ML-r²SCAN on a learned potential's paths gives interstitial Ca (Ca(i)) diffusion in Ca5 N5 Nb1 (Pbcm) (ion charge: 2, path: the easiest) a migration barrier of 0.42 eV.
ML-DFT-r2SCAN predicts that Pd5 Ti1 Zn2 (Cmcm) has a predicted band gap of 0.00 eV.